Machine-learning estimates, not calculations

## hexagonal GeO2, La substituting for Ge paired with a C_i interstitial
estimated HSE06 results
neutral binding energy: 3.32 eV

## hexagonal GaN, single N vacancy adjacent to Cu at an interstitial site
ML-HSE06 results
remark: shallow levels aren't counted
+2/+1 level relative to the VBM: 2.26 eV

## 2H-WS2 in P63/mmc, La on W's site next to Si on W's site
ML-predicted HSE06 results
binding energy for La_W(+1) + Si_W(0) → La_W–Si_W(+1): 1.24 eV

## monoclinic ZrO2 in P21/c, Ti occupying one Zr site with Cu occupying one Zr site as its nearest neighbour
estimated HSE06 results
remark: shallow levels aren't counted
transition level above valence band (+1/0): 0.56 eV